Formula	Space group	System	Method	Remark	Result
Ca3Mg3Te2O12	Ia-3d	Ca on Mg's site, in the growth that favours it most	ML-r²SCAN with HSE06 band edges	further charges may be stable	formation energy with Fermi level in mid gap 1.07 eV
AuGa<sub>2</sub>Se<sub>4</sub>	P-42m, tetragonal	-	ML-r²SCAN+rVV10	-	energy of formation -0.41 eV/atom